Rough figures, taken from calculations and perturbed at random

crystal & system & functional & remark & result \\
\hline
ferroelectric orthorhombic HfO2 & 1NN complex of a single N atom replacing O with Al at a site normally held by Hf & approximate HSE06 & Al_Hf–N_O(+4) has rearranged away from the named sites; the host may rearrange around Al_Hf(+1); the host may rearrange around N_O(+7); N_O(+7) may not be converged & binding energy (positive if they attract) (Fermi level at the host's own trapped hole's level) 2.18 eV \\
monoclinic ZrO2 & C at a site normally held by O with Ca occupying one Zr site as its nearest neighbour & approximate HSE06 & - & stabilization energy of the pair in C_O(-2) + Ca_Zr(-2) → C_O–Ca_Zr(-4) -1.26 eV \\